# A fitted model's guesses (not simulated directly)

When Fddd TiSi2(001) on P63/mmc WS2(0001) is calculated with ML-r²SCAN+rVV10 with HSE06 band edges (remark: this method failed a lab check), the electron barrier height is 0.40 eV.
When Rb2ZnCl4(001) with a NiTe2(0001) overlayer is calculated with ML-r²SCAN+rVV10 with HSE06 band edges (remark: this method failed a lab check), the electron barrier height is 3.19 eV.
When I4/mcm Zr2Ni(110) on P63mc PbI2(0001) [4H polytype] is calculated with ML-r²SCAN+rVV10 with HSE06 band edges (remark: this method failed a lab check), the electron barrier height is 0.25 eV.
We ran ML-r²SCAN+rVV10 with HSE06 band edges on P63/mmc Mg(0001) on R-3m RbLuSe2(0001) (remark: this method failed a lab check) and found that its electron barrier height is 2.75 eV.